Estimates for ideal, clean interfaces

Q: What does ML-r²SCAN+rVV10 give for Fm-3m NiSi2(110) on P63/mmc Ru(10-10)?
A: The work of separation (WoS) is 4.23 J/m².

Task: estimate the ML-r²SCAN+rVV10 result for a Ta<sub>2</sub>N(10-10) (P-31m)/Rh<sub>2</sub>O<sub>3</sub>(001) (Pbcn) junction (remark: this method failed a lab check: work of separation).
Answer: work of separation (WoS) 4.5 J/m²